Surrogate-model predictions

Task: estimate the ML-r2SCAN+rVV10 result for Mg(10-10) [P63/mmc] deposited on NiB(010) [Cmcm].
Answer: work of separation 2.26 J/m2